Properties predicted by machine learning for possibly hypothetical materials (not calculations)

crystal & symmetry & functional & result \\
\hline
TmNb2CuB2 & Pm, #6 & ML-r²SCAN & plasma frequency 2.72 eV \\
Pd4Pt7Ni & P-3m1, #164 & ML-r²SCAN & plasma frequency 6.59 eV \\
YPdGa6 & P4/mmm, #123 & ML-r²SCAN & plasma frequency 5.00 eV \\
Ru2AuZn9 & P4/mmm, #123 & ML-r²SCAN & plasma frequency 4.40 eV \\
Ba3Hg4Pb7 & C2/m & ML-r²SCAN & plasma frequency 2.85 eV \\
Sr3Y3Zn3Ge2Pt3 & P1, #1 & ML-r²SCAN & plasma frequency 2.37 eV \\
PaBe12Zn3 & I4/m, #87 & ML-r²SCAN, from the Fermi surface & mean plasma frequency 3.57 eV \\
Nd4Ta3CuTe4 & Amm2, #38 & ML-r²SCAN & plasma frequency 2.44 eV \\